Calculated results with some random noise added

We ran approximate HSE06 on substitutional C on the O site immediately neighbouring Y substituting for Hf in monoclinic HfO2 (P21/c) and found that its E_C − ε(0/-2) is 2.15 eV. When a complex of Sn substituting for Si and Sn at a Si site in alpha-quartz SiO2 (P3221) is calculated with approximate HSE06, the charge transition level (0/-1) below the conduction band minimum is 1.89 eV.